Approximate values: calculated results with some random noise added.

Approximate PBE0 binding energy ((Hf$_{In}$–Mg$_{In}$)$^{×}$ from Hf$_{In}^{•}$ + Mg$_{In}$′, positive if bound) for a pair made of indium-site magnesium and indium-site hafnium in cubic indium oxide: 0.48 eV.
With the approximate HSE06 functional, the (5+/4+) transition level below the conduction band for a pair made of silicon on the carbon site and silicon-site aluminum in 4H-silicon carbide (remark: Al_Si–Si_C(+5) may not be converged; Al_Si–Si_C(+4) may not be converged) works out to about 2.84 eV.
If approximate r²SCAN is used for W with Pd in solid solution (400 K), the resulting grain boundary segregation free energy is -1.6 eV.
The approximate r²SCAN data give the E$_{seg}$ (from bulk Ge) for Li in an interfacial interstitial site of the Ge-on-Si(110) heterostructure (1.59·10¹⁴ at./cm²) as -0.05 eV.
If approximate r²SCAN is used for the Ge/Si$_{0.25}$Ge$_{0.75}$(001) heterojunction with an interfacial Ge or Si atom replaced by Mg (0.79·10¹⁴ at./cm²) (remark: the alloy is an ordered stand-in), the resulting E$_{seg}$ (relative to bulk Si$_{0.25}$Ge$_{0.75}$) is about -0.1 eV.
The (3-/4-) transition level above the valence band for a pair made of a zinc vacancy defect and a zinc vacancy defect in IGZO (P2/m, atomically ordered alloy) (remark: v_Zn–v_Zn(-4) may not be converged; v_Zn–v_Zn can rearrange into a lower defect), according to approximate HSE06, is about 2.4 eV.
In approximate r²SCAN, the diffusional activation energy associated with Ti migration by the vacancy mechanism in Ni (Fm-3m, fcc, on Ni's site, paired with a vacancy of Ni) is 2.54 eV.
